Machine-learning estimates, not calculations

cubic Y2O3 (Ia-3), Be on Y's site next to interstitial Co by ML-estimated HSE06 hybrid DFT => binding energy (positive if they attract) (between neutral defects) 4.19 eV
HfZrO4 (Pc), W on Zr's site next to interstitial Be, an ordered alloy by ML-predicted HSE06 hybrid DFT => binding energy (positive if they attract) (W_Zr(-3) + Be_i(-1) → W_Zr–Be_i(-4)) 1.34 eV
zinc blende gallium phosphide, Wᵢ diffusion, q=+2 by estimated r2SCAN meta-GGA => migration barrier 1.45 eV
bixbyite indium oxide, Ga_{In}–Cuᵢ complex by estimated HSE06 hybrid DFT => binding energy (positive if they attract) (between neutral defects) 0.39 eV
c-silicon, Pd_{Si}–V_{Si} complex by ML-predicted HSE06 hybrid DFT (remark: shallow levels aren't counted) => transition level above valence band (-1/-2) 0.82 eV
monoclinic IGZO (P2/m), Mg_{In}–Crᵢ complex, an ordered alloy by estimated HSE06 hybrid DFT => binding energy (positive if they attract) (Mg_In(0) + Cr_i(+3) → Mg_In–Cr_i(+3)) 1.7 eV
HfSiO4 (I41/amd), N on O's site next to interstitial F by ML-predicted HSE06 hybrid DFT => binding energy (positive if they attract) (N_O(+2) + F_i(+1) → N_O–F_i(+3)) 3.56 eV
hexagonal boron nitride, Be_{B}–Ga_{N} complex by ML-predicted HSE06 hybrid DFT (remark: shallow levels aren't counted) => transition level above valence band (+3/+2) 0.66 eV
YOF (R-3m), Hf migration by the interstitial mechanism, rhombohedral, charge 0 by surrogate r2SCAN meta-GGA => migration barrier 1.86 eV
beta-gallium oxide (C2/m), Mn_{Ga}–Zn_{Ga} complex by estimated HSE06 hybrid DFT (remark: shallow levels aren't counted) => transition level above valence band (0/-1) 2.14 eV
alpha-quartz silica (P3₂21), C_{Si}–Li_{Si} complex by ML-estimated HSE06 hybrid DFT => binding energy (positive if they attract) (C_Si(0) + Li_Si(-2) → C_Si–Li_Si(-2)) 1.11 eV
rutile germanium dioxide, Ba_{Ge}–V_{Ge} complex by ML-predicted HSE06 hybrid DFT (remark: shallow levels aren't counted) => transition level above valence band (+2/+1) 0.3 eV
diamond-cubic Ge (Fd-3m), S on Ge's site next to interstitial Ni by estimated HSE06 hybrid DFT => binding energy (positive if they attract) (Fermi level at mid-gap) 0.38 eV
α-Al2O3 (R-3c), C on Al's site next to Sb on Al's site by ML-predicted HSE06 hybrid DFT => binding energy (positive if they attract) (Fermi level at the conduction band's bottom) 2.01 eV
m-zirconia, Mg_{Zr}–Oᵢ complex by estimated HSE06 hybrid DFT (remark: shallow levels aren't counted) => transition level above valence band (0/-2) 1.75 eV
cubic calcium fluoride, Zr_{Ca}–Niᵢ complex by surrogate HSE06 hybrid DFT (remark: shallow levels aren't counted) => transition level above valence band (+3/+2) 4 eV
zinc-blende InP (F-43m), Ga on P's site next to a vacancy of P by ML-predicted HSE06 hybrid DFT => binding energy (positive if they attract) (Ga_P(+1) + v_P(+1) → Ga_P–v_P(+2)) 0.53 eV
2H-aluminum nitride, Al_{N}–As_{N} complex by ML-HSE06 hybrid DFT (remark: shallow levels aren't counted) => transition level above valence band (-1/-2) 4.8 eV
4H-SiC (P63mc), In on Si's site next to interstitial H by ML-predicted HSE06 hybrid DFT => binding energy (positive if they attract) (between neutral defects) 3.17 eV
HfO2 (Pca21), Fe on Hf's site next to a vacancy of Hf by estimated HSE06 hybrid DFT (remark: shallow levels aren't counted) => transition level above valence band (-1/-2) 1.79 eV
zinc blende ZnTe, vacancy-assisted diffusion of substitutional Hf on Zn sites, q=-2 by ML-estimated r2SCAN meta-GGA => migration barrier 1.57 eV
zinc blende ZnSe, Mnᵢ diffusion, q=+2 by surrogate r2SCAN meta-GGA => migration barrier 0.57 eV
α-gallium nitride, C_{Ga}–Niᵢ complex by estimated HSE06 hybrid DFT (remark: shallow levels aren't counted) => transition level above valence band (+2/+1) 1.23 eV
c-boron arsenide, As_{B}–V_{B} complex by ML-HSE06 hybrid DFT (remark: shallow levels aren't counted) => transition level above valence band (0/-1) 0.85 eV